At the ML-DFT-r2SCAN level, the a-SiO2/a-HfO2 interface with Pb–P oxide interlayer (cation ratio 50:50) (remark: a learned potential made the glass; this method failed a lab check; the HfO2 is largely crystalline) shows a ΔVth of -0.762 V. According to ML-DFT-r2SCAN, the AlGaN2(10-10)/ReSi interface has an energy per unit interface area of 1.90 J m-2. According to ML-r2SCAN with HSE06's shift, non-crystalline Ge15Si10As25Te50 (remark: a learned potential made the glass; this method failed a lab check) has an estimated Tauc optical gap of 0.74 eV. At the ML-DFT-HSE06 level, RbNaAg2Br4 (I222) shows an estimated VBM–CBM gap of 2.50 eV. At the ML-r2SCAN with HSE06 band edges level, the Si(100)/Hf5Ga3 interface (remark: this method failed a lab check) shows a Schottky barrier to the conduction band of 0.28 eV. At the ML-DFT-r2SCAN level, monoclinic CaGa2SiO6 (C2/c) shows a CBM effective mass of 0.43 mₑ. At the ML-DFT-r2SCAN level, Ca2ZnKO5 (Fm-3m) shows a B0 of 88 GPa. At the ML-DFT-HSE06 level, the v(O) defect in orthorhombic Ca3Sr4O7 (Immm) (remark: further charges may be stable) shows a transition level ε(+/0) measured from the VBM of 3.91 eV. According to ML-DFT-r2SCAN, Y5In4Ga (P4/mmm) has an estimated VBM–CBM gap of 0.00 eV. According to ML-r2SCAN+rVV10 with HSE06 band edges, 1L-antimonene on a Pb(100) electrode (remark: this method failed a lab check) has a Schottky barrier to the conduction band of 0.68 eV. At the ML-DFT-r2SCAN level, tetragonal Zr2MnCu (P4/mmm) shows an estimated VBM–CBM gap of 0.00 eV. According to ML-r2SCAN+rVV10, KBiIn2Cl6 (R3) has an effective mass of holes of 4.9 mₑ. According to ML-DFT-r2SCAN, the BP(110)/Pd2As interface has an energy per unit interface area of 1.37 J m-2. At the ML-DFT-r2SCAN level, Lu3Ta on top of amorphous SiO2 (remark: a learned potential made the glass) shows an unrelaxed W_sep of 3.52 J m-2. According to ML-r2SCAN+rVV10 with HSE06 band edges, rhombohedral Ge4As2Te7(0001) on a chalcopyrite CuAlTe2(103) substrate has a valence-band edge of Ge4As2Te7 above that of CuAlTe2 of 0.42 eV. At the ML-r2SCAN+rVV10 level, hexagonal FeW7Se16 (P-6m2) shows a formation energy of -0.54 eV/atom. At the ML-HSE06 on a learned potential's paths level, oxygen vacancy hopping in orthorhombic YGaO3 (Pnma) (ion charge: -2, path: the easiest) shows an Em of 0.57 eV. According to ML-DFT-r2SCAN, cubic Ag3SiO4 (P-43n) has a B0 of 113 GPa. According to ML-DFT-r2SCAN, the (101) surface of Mo5SiCo2 (I4/mcm) has a work function of 4.35 eV. According to ML-r2SCAN+rVV10 with HSE06 band edges, monolayer PdS2 on WSi2(110) (remark: this method failed a lab check) has a Schottky barrier to the conduction band of 0.72 eV. According to an ML model of the study of adsorption in HSE06 (starting from r2SCAN's structures), a (101) slab of tetragonal Ge7OsTe16 (I-4) has an E_ads(O) from HSE06 of 1.12 eV. According to ML-DFT-HSE06, monoclinic K4Ag4BrF15 (Cm) has an estimated VBM–CBM gap of 2.57 eV. At the ML-DFT-r2SCAN level, monoclinic AlTaO4 (C2/c) shows a static dielectric constant of 17.1. At the ML-r2SCAN+rVV10 level, Pnma PtSi(011) on Fd-3m MgAl2O4(111) (remark: this method failed a lab check) shows an ideal work of separation of 2.80 J m-2. At the ML-r2SCAN+rVV10 level, monoclinic TlBaTaSe4 (P2_1/m) (evaluated at temperature T = 300 K) shows a lattice contribution to thermal conductivity in the isotopically pure limit of 0.38 W/(m·K). At the ML model of a learned potential level, amorphous As91Sc9 oxide shows a ρ of 3.52 g cm⁻³. At the ML-DFT-r2SCAN level, orthorhombic Na4Ga4Ge6Te15 (Pccm) shows a high-frequency dielectric constant ε∞ of 10.5. At the ML-DFT-r2SCAN level, cubic LiCo3Ga4 (Im-3m) shows an intrinsic resistivity at 300 K of 11.0 uOhm cm. At the ML-r2SCAN+rVV10 level, orthorhombic HfSi2(021) on top of tetragonal CuInSe2(110) (remark: this method failed a lab check) shows an ideal work of separation of 1.02 J m-2. At the ML-DFT-HSE06 level, hexagonal AgMnS2 (P6_3/mmc) shows an estimated VBM–CBM gap of 0.00 eV. According to ML-DFT-r2SCAN, the (113) surface of Ag2Os4SiSb (P4/mmm) has a surface energy of 1.31 J m-2. At the ML-DFT-r2SCAN level, orthorhombic Nb18N19 (Pmm2) shows an estimated VBM–CBM gap of 0.00 eV.